# Surrogate-model predictions for possibly hypothetical materials (not calculations)

ML-r²SCAN run on Ti₅SbP₂ in I4/mcm finished: predicted electronic band gap = 0.00 eV